Values estimated by a neural network for real and hypothetical materials.

Q: What does ML-r²SCAN+rVV10 with HSE06 band edges give for the cubic NaCl(100)/orthorhombic GeSe(001) heterojunction, fit 2?
A: The barrier height for holes going from NaCl to GeSe is -2.76 eV.

Q: What does ML-r²SCAN+rVV10 with HSE06 band edges give for P-3m1 HfS2(0001) on I-42m Cu2CdGeSe4(001), fit 2?
A: The barrier height for holes going from HfS₂ to Cu₂CdGeSe₄ is -1.17 eV.

Task: estimate the ML-r²SCAN+rVV10 with HSE06 band edges result for the tetragonal HgI₂(001)/cubic SrS(100) heterojunction.
Answer: barrier height for holes going from HgI₂ to SrS -0.83 eV

Q: What does ML-r²SCAN+rVV10 with HSE06 band edges give for the antiperovskite K₃OI(100)/cubic AlAs(100) heterojunction?
A: The barrier height for holes going from K₃OI to AlAs is -0.56 eV.

Q: What does ML-r²SCAN+rVV10 with HSE06 band edges give for the tetragonal Cu₂ZnSiTe₄(001)/tetragonal CuInS₂(101) heterojunction?
A: The barrier height for holes going from Cu₂ZnSiTe₄ to CuInS₂ is 0.75 eV.

Task: estimate the ML-r²SCAN+rVV10 with HSE06 band edges result for P-4m2 InGaAs2(100) [zincblende (110)] on P63mc InN(11-20).
Answer: barrier height for holes going from InGaAs₂ to InN 1.08 eV

Task: estimate the ML-r²SCAN+rVV10 with HSE06 band edges result for the cubic CsF(100)/rock-salt TbN(100) heterojunction (remark: 4f levels left out).
Answer: barrier height for holes going from CsF to TbN -5.27 eV

Task: estimate the ML-r²SCAN+rVV10 with HSE06 band edges result for the cubic AlP(100)/cubic Ge(100) heterojunction.
Answer: barrier height for holes going from AlP to Ge -1.73 eV

Task: estimate the ML-r²SCAN+rVV10 with HSE06 band edges result for Fm-3m MgO(100) on Fdd2 Sr3P4(110).
Answer: barrier height for holes going from MgO to Sr₃P₄ -2.77 eV

Task: estimate the ML-r²SCAN+rVV10 with HSE06 band edges result for the rhombohedral ZnCO₃(101̄4)/tetragonal CuGaSe₂(101) heterojunction.
Answer: barrier height for holes going from ZnCO₃ to CuGaSe₂ -3.09 eV

Q: What does ML-r²SCAN+rVV10 with HSE06 band edges give for the tetragonal KrF₂(112)/olivine-type BeAl₂O₄(101) heterojunction?
A: The barrier height for holes going from KrF₂ to BeAl₂O₄ is -0.53 eV.

Q: What does ML-r²SCAN+rVV10 with HSE06 band edges give for the perovskite CaSnO₃(010)/hexagonal MoTe₂(0001) heterojunction, fit 2?
A: The barrier height for holes going from CaSnO₃ to MoTe₂ is -1.82 eV.

Task: estimate the ML-r²SCAN+rVV10 with HSE06 band edges result for the orthorhombic Zn₂SnO₄(010) [spinel (110)]/cubic AlSb(111)A heterojunction, fit 2.
Answer: barrier height for holes going from Zn₂SnO₄ to AlSb -2.33 eV

Q: What does ML-r²SCAN+rVV10 with HSE06 band edges give for the spinel ZnRh₂O₄(110)/rhombohedral Al₂O₃(0001) heterojunction?
A: The barrier height for holes going from ZnRh₂O₄ to Al₂O₃ is 1.34 eV.

Q: What does ML-r²SCAN+rVV10 with HSE06 band edges give for the monoclinic ZrSe₃(001)/tetragonal AgGaSe₂(101) heterojunction?
A: The barrier height for holes going from ZrSe₃ to AgGaSe₂ is -0.18 eV.

Task: estimate the ML-r²SCAN+rVV10 with HSE06 band edges result for the orthorhombic Na₂PtO₂(011)/tetragonal Rb₂HgO₂(001) heterojunction.
Answer: barrier height for holes going from Na₂PtO₂ to Rb₂HgO₂ 1.77 eV

Q: What does ML-r²SCAN+rVV10 with HSE06 band edges give for the perovskite YScO₃(100)/cubic SrTiO₃(100) heterojunction, fit 3?
A: The barrier height for holes going from YScO₃ to SrTiO₃ is -0.19 eV.

Q: What does ML-r²SCAN+rVV10 with HSE06 band edges give for the tetragonal Bi₂OS₂(001)/orthorhombic SrHfO₃(001) heterojunction?
A: The barrier height for holes going from Bi₂OS₂ to SrHfO₃ is 2.10 eV.

Task: estimate the ML-r²SCAN+rVV10 with HSE06 band edges result for the tetragonal SrO₂(001)/hexagonal BeO(112̄0) heterojunction.
Answer: barrier height for holes going from SrO₂ to BeO 1.81 eV

Q: What does ML-r²SCAN+rVV10 with HSE06 band edges give for the cubic MgSe(100)/cubic Si(111) heterojunction?
A: The barrier height for holes going from MgSe to Si is -1.95 eV.

Task: estimate the ML-r²SCAN+rVV10 with HSE06 band edges result for the tetragonal BaHI(001)/cubic CdTe(110) heterojunction.
Answer: barrier height for holes going from BaHI to CdTe -0.70 eV

Q: What does ML-r²SCAN+rVV10 with HSE06 band edges give for P42/mnm MnF2(110) on F-43m AlP(110)?
A: The barrier height for holes going from MnF₂ to AlP is -1.53 eV.

Task: estimate the ML-r²SCAN+rVV10 with HSE06 band edges result for the cubic SrTe(100)/monoclinic Cu₂GeSe₃(010) heterojunction.
Answer: barrier height for holes going from SrTe to Cu₂GeSe₃ -0.29 eV

Task: estimate the ML-r²SCAN+rVV10 with HSE06 band edges result for the zircon-type HfSiO₄(100)/cubic PbTe(100) heterojunction, fit 2.
Answer: barrier height for holes going from HfSiO₄ to PbTe -4.18 eV

Q: What does ML-r²SCAN+rVV10 with HSE06 band edges give for the α-SeO₂(100)/rhombohedral KTbS₂(0001) heterojunction (remark: 4f levels left out)?
A: The barrier height for holes going from SeO₂ to KTbS₂ is -3.82 eV.

Q: What does ML-r²SCAN+rVV10 with HSE06 band edges give for the orthorhombic SrGd₂O₄(100)/SiO₂(110) [I4̄2d] heterojunction (remark: 4f levels left out)?
A: The barrier height for holes going from SrGd₂O₄ to SiO₂ is 2.92 eV.

Q: What does ML-r²SCAN+rVV10 with HSE06 band edges give for the rhombohedral ZrCl₂(0001)/tetragonal MgF₂(100) heterojunction?
A: The barrier height for holes going from ZrCl₂ to MgF₂ is 6.83 eV.

Q: What does ML-r²SCAN+rVV10 with HSE06 band edges give for the chalcopyrite MgGeP₂(101)/trigonal SnSe₂(0001) heterojunction?
A: The barrier height for holes going from MgGeP₂ to SnSe₂ is 0.35 eV.

Task: estimate the ML-r²SCAN+rVV10 with HSE06 band edges result for P4/nmm SrTiN2(001) on Fd-3m Gd2Sn2O7(110) (remark: 4f levels left out).
Answer: barrier height for holes going from SrTiN₂ to Gd₂Sn₂O₇ 2.55 eV

Q: What does ML-r²SCAN+rVV10 with HSE06 band edges give for the α-BiTaO₄(010)/cubic K₂SnCl₆(110) heterojunction, fit 2?
A: The barrier height for holes going from BiTaO₄ to K₂SnCl₆ is 2.26 eV.

Task: estimate the ML-r²SCAN+rVV10 with HSE06 band edges result for the orthorhombic GeSe(100)/tetragonal InGaP₂(100) [zincblende (110)] heterojunction.
Answer: barrier height for holes going from GeSe to InGaP₂ 0.22 eV

Task: estimate the ML-r²SCAN+rVV10 with HSE06 band edges result for P213 ZrOS(100) on R-3m NaScO2(10-14).
Answer: barrier height for holes going from ZrOS to NaScO₂ 1.46 eV